Estimates, from a fitted model

compound | ML-estimated band gap E_g [electron-volts]
TbAgZnAs₁.₈Ge₀.₂: 0.64
Rb₃Na₃.₂₅K₀.₇₅Ga₇O₁₄: 4.5
RbCdGeO₃F: 4.4
Y(AgTe)₃: 0.63
Ga₂.₉Al₀.₁SbP₂: 1.7
TiTl₂Cu₂S₄: 1.6
Cu₂GeSe₁.₄S₁.₆: 1.3
La₂Mn₁.₆Fe₀.₄Se₂O₃: 1.4
In0.27Ga0.8As0.2P0.73: 2.0
NiSbNO₂: 2.1
ZnO₀.₈S₀.₂: 2.9
Ni₃PtO₂(FeO₃)₂: 1.6
tellurium tetrabromide (TeBr₄): 2.4
CrNO₄F₄: 3.2
PdOF₄: 1.9
Ba₄ZrIrO₈: 0.9
ReSO: 1.3
Cs₂TiCuSe₃: 1.6
K₃Nb₂Te₁₁As: 0.8
Cd0.6LiBe0.4As: 1.2
K₂Cd(SO₃)₂: 5.3
HYb(AsS₃)₂: 1.8
CsCoNO₄: 3.1
CsNaSb₂: 0.59
Mg₇Co₂O₆: 2.6
Ba1.06Eu0.001Cl0.939I: 5.9
K2I2TeBr4: 1.7
Li₂TiWO₆: 3.5
CsCuTe3Ge: 0.62
CdPr2O4 (Fd-3m): 3.6
Lu0.52Nd0.48VO4: 3.6
Sb₂Te₀.₉Se₂.₁: 0.42